| Compound | Method | Electron Schottky barrier [eV] |
|---|---|---|
| Re (0001)/KBr (001) | ML-r2SCAN+rVV10 with HSE06 band edges | 2.25 |
| Ni (111)/NaTaO$_{3}$ (010) | ML-r2SCAN+rVV10 with HSE06 band edges | 0.51 |
| Co (0001)/MgO (110) | ML-r2SCAN+rVV10 with HSE06 band edges | 3.01 |
| Ga(010) on CaMoO4(112) (scheelite structure) | ML-r2SCAN+rVV10 with HSE06 band edges | 0.63 |
| TiN(001) on LiGaO2(100) (β-NaFeO2 structure) | ML-r2SCAN+rVV10 with HSE06 band edges | 1.07 |
| W (110)/NaCl (110) | ML-r2SCAN+rVV10 with HSE06 band edges | 2.11 |
| Ir(111) on La2SiO5(−101) (X1 oxyorthosilicate structure) | ML-r2SCAN+rVV10 with HSE06 band edges | 3.49 |
| Ru (0001)/CuAlO$_{2}$ (01−12) | ML-r2SCAN+rVV10 with HSE06 band edges | 1.85 |
| La (001)/Mg$_{2}$SiO$_{4}$ (100) | ML-r2SCAN+rVV10 with HSE06 band edges | 1.74 |
| Cu (001)/K-ended KMgF$_{3}$ (001) | ML-r2SCAN+rVV10 with HSE06 band edges | 5.56 |
| Cd (0001)/BeAl$_{2}$O$_{4}$ (101) | ML-r2SCAN+rVV10 with HSE06 band edges | 4.30 |
| Bi (0001)/Sr-ended SrZrO$_{3}$ (010) | ML-r2SCAN+rVV10 with HSE06 band edges | 3.04 |